According to ML-r2SCAN with HSE06 band edges, a Ge dopant on a Se site in LaCuSe2 (lanthanum copper selenide) (space group P21/c) (Δμ at the growth limit of lowest defect ΔHf) (remark: further charges may be stable) has a formation energy with the Fermi level at midgap of 2.44 eV.
At the ML-r²SCAN level, AgBe35O36 (silver beryllium oxide) (space group Cm) shows an incompressibility of 212 GPa.
At the ML-r2SCAN+rVV10 level, a-Hf0.57Zr0.25Al0.18O0.288N1.082 (remark: a learned potential made the glass) shows a Young modulus of 167 GPa.
According to ML-r2SCAN+rVV10, amorphous Si38Te27Zn24Ga11 oxide (remark: a learned potential made the glass) has a Young modulus of 58 GPa.
At the ML-r²SCAN level, amorphous SiO2/HfO2 with an oxide layer of 50% La and 50% Tl (remark: a learned potential made the glass; this method failed a lab check; the HfO2 is largely crystalline) shows a ΔVt of -0.916 V.
According to ML-r2SCAN+rVV10, Ag3(AmO3)2 (space group P-1) (remark: without LO-TO splitting) has a maximum zone-center phonon frequency (no LO-TO splitting) of 557 cm⁻¹.
According to ML-r2SCAN+rVV10 with HSE06 band edges, TiO2-terminated cubic perovskite-structured BaTiO3(001) with a Ni(111) overlayer has an n-type barrier height of 0.14 eV.
At the ML-HSE06 level, LiCaNbO4 (space group P4322) shows a high-frequency dielectric constant of 3.46.